These calculated values have been blurred a little, so none is exact

ferroelectric orthorhombic HfO2, Si on Hf's site next to Sr on Hf's site by approximate HSE06 (remark: the host may rearrange around Si_Hf–Sr_Hf(0)) -> complex binding energy, Si_Hf(0) + Sr_Hf(0) → Si_Hf–Sr_Hf(0) 1.68 eV
sapphire (Al2O3), F_O substitutional defect adjacent to a vacancy on the Al sublattice by approximate HSE06 (remark: v_Al can rearrange into a lower defect) -> neutral complex dissociation energy 7.88 eV